crystal & method & remark & φBn [eV] \\
\hline
YGe deposited on 6H-SiC(000-1) & ML-r2SCAN with HSE06 band edges & this method failed a lab check & 2.03 \\
WN deposited on ZnO(10-10) & ML-r2SCAN with HSE06 band edges & this method failed a lab check & 0.05 \\
MgAu deposited on InGaAs2(001) & ML-r2SCAN with HSE06 band edges & this method failed a lab check & -0.12 \\
CrPt3 on GaN(0001) & ML-r2SCAN with HSE06 band edges & this method failed a lab check & 1.48 \\
Ta2Ni deposited on Si(111) & ML-r2SCAN with HSE06 band edges & this method failed a lab check & 0.51 \\
LaCu2 deposited on AlN(0001) & ML-r2SCAN with HSE06 band edges & this method failed a lab check & 2.55 \\
FeNi deposited on GaN(0001) & ML-r2SCAN with HSE06 band edges & this method failed a lab check & 1.34 \\
TiIr3 deposited on 3C-SiC(110) & ML-r2SCAN with HSE06 band edges & this method failed a lab check & 0.69 \\
CuGa2 deposited on Si(100) & ML-r2SCAN with HSE06 band edges & this method failed a lab check & 0.60 \\
CuGa2 deposited on ZnSe(001) & ML-r2SCAN with HSE06 band edges & this method failed a lab check & 0.84 \\
La2Ni3 deposited on 3C-SiC(100) & ML-r2SCAN with HSE06 band edges & this method failed a lab check & 0.53 \\
ScGa2 deposited on 6H-SiC(000-1) & ML-r2SCAN with HSE06 band edges & this method failed a lab check & 1.08 \\
TiCr2 deposited on InGaAs2(001) & ML-r2SCAN with HSE06 band edges & this method failed a lab check & -0.06 \\
TiSe deposited on AlGaN2(000-1) & ML-r2SCAN with HSE06 band edges & this method failed a lab check & 1.66 \\
HfH2 deposited on Ge(111) & ML-r2SCAN with HSE06 band edges & this method failed a lab check & 0.49 \\
TaV2 on InGaP2(001) & ML-r2SCAN with HSE06 band edges & this method failed a lab check & 0.84 \\
BeCu on c-BN(001) & ML-r2SCAN with HSE06 band edges & this method failed a lab check & 3.09 \\
ScIn3 deposited on AlP(001) & ML-r2SCAN with HSE06 band edges & this method failed a lab check & 0.32 \\
MoIr deposited on GaP(110) & ML-r2SCAN with HSE06 band edges & this method failed a lab check & 1.13 \\
Pd3B on Ga2AsSb(110) & ML-r2SCAN with HSE06 band edges & this method failed a lab check & 0.19 \\
WB2 on InAlAs2(001) & ML-r2SCAN with HSE06 band edges & this method failed a lab check & 0.47 \\
TaRh3 deposited on 4H-SiC(0001) & ML-r2SCAN with HSE06 band edges & this method failed a lab check & 1.72 \\
CaSi deposited on c-BN(001) & ML-r2SCAN with HSE06 band edges & this method failed a lab check & 2.84 \\
TiSb deposited on AlGaN2(0001) & ML-r2SCAN with HSE06 band edges & this method failed a lab check & 0.94 \\